# Surrogate-model predictions for possibly hypothetical materials (not calculations)

Ag3Mg2AsO6 (P3112, no. 151)
functional: ML-r²SCAN
density ρ: 6.21 g/cm^3

Zr4Rh7Ge6 (Im-3m, no. 229)
functional: ML-r²SCAN
density ρ: 9.3 g/cm^3